Mg(CdO)2(CoO4)2 in C2 | ML-HSE06 hybrid DFT | estimated band gap 2.45 eV
Ba3Zn2O4F2 in Pna21 | ML-HSE06 hybrid DFT | estimated band gap 4.18 eV
Sc₂Ge₂MnF₁₃ in P1̄ | ML-GW (G0W0@HSE06) | estimated band gap 7.10 eV
Ta2Ga7SiAs3O25 in P21 | ML-HSE06 hybrid DFT | estimated band gap 4.40 eV
In₂SbSe in I4₁/amd | ML-HSE06 hybrid DFT | estimated band gap 0.00 eV
CeSr₂O₄ in Cc | ML-HSE06 hybrid DFT | estimated band gap 4.17 eV
Ti₃H₆B₅V₅O₂₀ in P2₁ | ML-HSEsol | estimated band gap 1.90 eV
Gd₂K₄O₅ in Pnna | ML-G0W0 with spin-orbit coupling | estimated band gap 4.80 eV